Estimates for ideal, clean interfaces

Task: estimate the surrogate r2SCAN+rVV10 result for the hexagonal Co (0001)/hexagonal WC (10-11) interface.
Answer: work of separation 4.57 J m⁻²

Q: What does surrogate r2SCAN+rVV10 give for the hexagonal Ru (0001)/cubic Ar (111) interface (remark: this method failed a lab check: work of separation)?
A: The work of separation is 0.18 J m⁻².

Q: What does surrogate r2SCAN+rVV10 give for Pm-3m FeRh(100) on Cmm2 V2MoO8(010) (remark: this method failed a lab check: work of separation)?
A: The work of separation is 3.68 J m⁻².

Q: What does surrogate r2SCAN+rVV10 give for the fcc Pd (110)/cubic Laves phase HfMo$_2$ (110) interface?
A: The work of separation is 5.57 J m⁻².

Task: estimate the surrogate r2SCAN+rVV10 result for the orthorhombic Ir$_2$Si (100)/monoclinic ZrSe$_3$ (001) interface (remark: this method failed a lab check: work of separation).
Answer: work of separation 1.91 J m⁻²

Q: What does surrogate r2SCAN+rVV10 give for Fm-3m SrO(100) on C2/c LuNbO4(110)?
A: The work of separation is 0.99 J m⁻².

Q: What does surrogate r2SCAN+rVV10 give for the cubic MgAu (110)/rhombohedral Al$_2$O$_3$ (01-12) interface (remark: this method failed a lab check: work of separation)?
A: The work of separation is 1.52 J m⁻².

Q: What does surrogate r2SCAN+rVV10 give for Cmcm ZrSi(001) on P63mc ZnS(10-10) (remark: this method failed a lab check: work of separation)?
A: The work of separation is 1.21 J m⁻².